# ML estimates for possibly hypothetical materials (not calculations)

## BiAgSe3 [Cmcm], (010) surface plane
ML-r2SCAN+rVV10 results
surface energy: 0.4 J m⁻²

## HgMg2O3 [Imm2]
ML-DFT-r2SCAN results
remark: without LO-TO splitting
highest optical phonon frequency at Γ: 567 1/cm

## BeCsP3O9 [Pnma], Be_Cs defect, in the growth that favours it most
ML-r2SCAN with HSE06 band edges results
remark: further charges may be stable
midgap formation energy: 2.6 eV

## Cs7SbTe2 [Immm]
ML-r2SCAN+rVV10 results
hole eff. mass: 2.2 m_e